Surrogate-model predictions

We ran ML-r2SCAN+rVV10 on tetragonal WSi2 (101)/hexagonal MoSe2 (0001) (remark: this method failed a lab check: work of separation) and found that its work of separation (WoS) is 0.4 J/m^2. When hexagonal ZrB2 (10-11)/fcc Ni (100) is calculated with ML-r2SCAN+rVV10, the work of separation (WoS) is 4.2 J/m^2. We ran ML-r2SCAN+rVV10 on bcc W (110)/cubic Xe (100) (remark: this method failed a lab check: work of separation) and found that its work of separation (WoS) is 0.2 J/m^2. We ran ML-r2SCAN+rVV10 on Fm-3m Mg2Si(111) on P-3m1 SnSe2(0001) and found that its work of separation (WoS) is 0.7 J/m^2. We ran ML-r2SCAN+rVV10 on tetragonal CuAl2 (101)/orthorhombic CaH2 (011) (remark: this method failed a lab check: work of separation) and found that its work of separation (WoS) is 1.3 J/m^2. We ran ML-r2SCAN+rVV10 on cubic MgSe2 (100)/tetragonal SrHBr (001) and found that its work of separation (WoS) is 0.2 J/m^2. We ran ML-r2SCAN+rVV10 on hexagonal Ru (10-10)/hcp Lu (10-11) and found that its work of separation (WoS) is 4.6 J/m^2. We ran ML-r2SCAN+rVV10 on trigonal Te (10-10)/tetragonal Cu2HgSiTe4 (110) and found that its work of separation (WoS) is 0.4 J/m^2. We ran ML-r2SCAN+rVV10 on orthorhombic KO (010)/cubic GaN (110) and found that its work of separation (WoS) is 0.8 J/m^2. We ran ML-r2SCAN+rVV10 on rhombohedral RbErO2 (10-14)/monoclinic Ba2ZnO3 (001) and found that its work of separation (WoS) is 0.8 J/m^2. When hexagonal Co (10-10)/rock-salt TmN (100) is calculated with ML-r2SCAN+rVV10 (remark: this method failed a lab check: work of separation), the work of separation (WoS) is 2.3 J/m^2. We ran ML-r2SCAN+rVV10 on fcc Pd (110)/hexagonal CaIn2P2 (0001) (remark: this method failed a lab check: work of separation) and found that its work of separation (WoS) is 3.3 J/m^2. When Sn(100) on B2O3(01−11) (trigonal boria structure) is calculated with ML-r2SCAN+rVV10 (remark: this method failed a lab check: a work of adhesion's change between two substrates), the interfacial cleavage energy is 0.3 J/m^2. When B2 TbMg (100)/bcc Nb (100) is calculated with ML-r2SCAN+rVV10, the work of separation (WoS) is 2.9 J/m^2. When the Sr (111)/RuO2 (100) interface is calculated with ML-r2SCAN+rVV10 (remark: this method has passed no lab check, and failed one on pairs that react), the interfacial cleavage energy is 3.2 J/m^2. We ran ML-r2SCAN+rVV10 on R-3m Bi2Te3(0001) on R-3m RbLaSe2(0001) and found that its work of separation (WoS) is 0.2 J/m^2. When P-3m1 Ag2F(10-10) on P63/mmc Os(0001) is calculated with ML-r2SCAN+rVV10, the work of separation (WoS) is 2.3 J/m^2. When orthorhombic ScSi (001)/bcc V (110) is calculated with ML-r2SCAN+rVV10, the work of separation (WoS) is 3.5 J/m^2. When Fm-3m Ir(110) on P63/mcm Ti5Si3(10-11) is calculated with ML-r2SCAN+rVV10, the work of separation (WoS) is 6 J/m^2. When the Re (0001)/Ti-terminated TiB2 (0001) interface is calculated with ML-r2SCAN+rVV10 (remark: this method has passed no lab check, and failed one on pairs that react), the interfacial cleavage energy is 5.6 J/m^2. When L21 Co2MnAl (100)/orthorhombic AuSn4 (010) is calculated with ML-r2SCAN+rVV10, the work of separation (WoS) is 2.6 J/m^2. When orthorhombic Ba2ZnSb2 (011)/rhombohedral Ba2NF (0001) is calculated with ML-r2SCAN+rVV10, the work of separation (WoS) is 0.8 J/m^2. We ran ML-r2SCAN+rVV10 on hexagonal InN (10-10)/cubic NaCl (100) and found that its work of separation (WoS) is 0.5 J/m^2. We ran ML-r2SCAN+rVV10 on tetragonal YPO4 (110)/orthorhombic As2SO6 (001) and found that its work of separation (WoS) is 0.5 J/m^2. We ran ML-r2SCAN+rVV10 on AlB2-type ThNi2 (10-11)/hcp Er (10-11) and found that its work of separation (WoS) is 2.8 J/m^2. When trigonal Sc2C (0001)/hexagonal Dy (10-10) is calculated with ML-r2SCAN+rVV10, the work of separation (WoS) is 2 J/m^2. When monoclinic Ni5Ge3 (100)/orthorhombic BaZnOS (110) is calculated with ML-r2SCAN+rVV10 (remark: this method failed a lab check: work of separation), the work of separation (WoS) is 1.8 J/m^2. When hexagonal Ta5N6 (10-10)/tetragonal KAlF4 (001) is calculated with ML-r2SCAN+rVV10 (remark: this method failed a lab check: work of separation), the work of separation (WoS) is 0.8 J/m^2. We ran ML-r2SCAN+rVV10 on Heusler Co2MnGe (111)/hexagonal WC (10-11) and found that its work of separation (WoS) is 5 J/m^2. We ran ML-r2SCAN+rVV10 on rhombohedral RbSmS2 (11-20)/cubic RbF (100) and found that its work of separation (WoS) is 0.5 J/m^2. We ran ML-r2SCAN+rVV10 on hexagonal BeO (0001)A/orthorhombic RuAs2 (010) and found that its work of separation (WoS) is 1.2 J/m^2. When P63/mmc TiSe(10-10) on Pnnm CuSe2(010) is calculated with ML-r2SCAN+rVV10, the work of separation (WoS) is 1 J/m^2.